Estimated by a model fitted to DFT

With ML-estimated r²SCAN+rVV10, we obtain for In(001)/PrH2(110) a separation work of 1.26 J m⁻².
Calculations on P63/mmc Nb2GaC(0001) on P21/c La2SiO5(010) with ML-estimated r²SCAN+rVV10 (remark: this method failed a lab check: work of separation) yield a separation work of 1.5 J m⁻².
With ML-estimated r²SCAN+rVV10, we obtain for ZrSi(111)/In(001) a separation work of 1.53 J m⁻².
Calculations on Pnma PbBr2(001) on I4/mmm Th2N2Te(101) with ML-estimated r²SCAN+rVV10 yield a separation work of 0.68 J m⁻².
Calculations on Fm-3m PbTe(100) on I23 Bi12SiO20(100) with ML-estimated r²SCAN+rVV10 yield a separation work of 0.65 J m⁻².
With ML-estimated r²SCAN+rVV10, we obtain for PdGe(111)/Ta(100) a separation work of 4.03 J m⁻².
With ML-estimated r²SCAN+rVV10, we obtain for P213 RhSi(111) on P42/mnm TiO2(110) (remark: this method failed a lab check: work of separation) a separation work of 1.05 J m⁻².
With ML-estimated r²SCAN+rVV10, we obtain for TaNi3(010)/hexagonal CdSe(10-10) (remark: this method failed a lab check: work of separation) a separation work of 2.06 J m⁻².
With ML-estimated r²SCAN+rVV10, we obtain for ThN(100)/Ti9Se2(100) a separation work of 2.56 J m⁻².
With ML-estimated r²SCAN+rVV10, we obtain for CdGeAs2(110)/BaMg2Bi2(0001) a separation work of 0.75 J m⁻².
With ML-estimated r²SCAN+rVV10, we obtain for BaMg2Bi2(10-11)/KAs(001) a separation work of 0.39 J m⁻².
Calculations on LaB6(111)/CaMg2N2(0001) with ML-estimated r²SCAN+rVV10 (remark: this method failed a lab check: work of separation) yield a separation work of 1.24 J m⁻².
Calculations on TiTe2(0001)/MgBe2N2(10-11) with ML-estimated r²SCAN+rVV10 (remark: this method failed a lab check: work of separation) yield a separation work of 0.41 J m⁻².
Calculations on PaAs2(001)/Ni2B(110) with ML-estimated r²SCAN+rVV10 yield a separation work of 3.06 J m⁻².
Calculations on ThNi2(0001)/HfIr3(111) with ML-estimated r²SCAN+rVV10 yield a separation work of 4.52 J m⁻².
With ML-estimated r²SCAN+rVV10, we obtain for SiTe2(01-11)/MgAu(100) a separation work of 1.4 J m⁻².